Estimates from a network trained on simulations for possibly hypothetical materials (not simulated directly):

With ML-r2SCAN+U, we obtain for Na2FeGaO4 [P2/m, #10] a me* of 4.6 m0.

Calculations on Cd3Ga3IrCl14 [P1, #1] with ML-r2SCAN+rVV10 yield a me* of 1.40 m0.

Calculations on Ba2MgAs2 [Cmc21, #36] with ML-r2SCAN+rVV10 yield a me* of 0.41 m0.

Calculations on Ba8Mg2Zn7C14N30 [P-1, #2] with ML-r2SCAN+rVV10 yield a me* of 1.29 m0.

With ML-r2SCAN+U, we obtain for CoP2O7 [P21, #4] a me* of 4.3 m0.

Calculations on Ba3CaCe4As8 [R-3m] with ML-r2SCAN+rVV10 yield a me* of 30 m0.

Calculations on Li2CaPt2O6 [C2/m, #12] with ML-r²SCAN yield a me* of 1.61 m0.

Calculations on K2RbCoH6 [Fm-3m, #225] with ML-r²SCAN yield a me* of 0.89 m0.

Calculations on Bi3SbSe6 [R-3m, #166] with ML-r2SCAN+rVV10 yield a me* of 0.177 m0.

With ML-r2SCAN+rVV10, we obtain for Mg4Se3S [Pmmn] a me* of 0.267 m0.

Calculations on K6Li2AgN3O12 [Pca21, #29] with ML-r2SCAN+U+rVV10 yield a me* of 1.28 m0.

Calculations on Rb5GeAs3 [Pnma, #62] with ML-r2SCAN+rVV10 yield a me* of 1.34 m0.

Calculations on LiVInBTeO8 [P21/c, #14] with ML-r²SCAN yield a me* of 6.3 m0.

Calculations on La2CoPdO6 [R-3, #148] with ML-r2SCAN+U yield a me* of 1.98 m0.

Calculations on ordered Rb0.5Li0.5TlB2H8 [Pm, #6] with ML-r²SCAN yield a me* of 0.99 m0.

Calculations on Cu2FeGaS4 [P2221, #17] with ML-r²SCAN yield a me* of 5.4 m0.

Calculations on SrCdSiO4 [P63, #173] with ML-r²SCAN yield a me* of 0.47 m0.

With ML-r²SCAN, we obtain for Sr2MnCu2I2O4 [P-1, #2] a me* of 3.6 m0.

Calculations on In7GaH8C4 [P-1] with ML-r2SCAN+rVV10 yield a me* of 0.28 m0.

With ML-r²SCAN, we obtain for In2UO6 [P42/mnm, #136] a me* of 24.6 m0.

With ML-r2SCAN+rVV10, we obtain for Cs6Rb2NaTl5Br16 [P-1, #2] a me* of 1.71 m0.

With ML-r2SCAN+rVV10, we obtain for Ca23PdHf4O32 [Cmmm, #65] a me* of 14.7 m0.

With ML-r2SCAN+rVV10, we obtain for C2H5KN3O4PS [P-1, #2] a me* of 6.3 m0.

Calculations on Y3AgS6 [Cmc21, #36] with ML-r²SCAN yield a me* of 1.30 m0.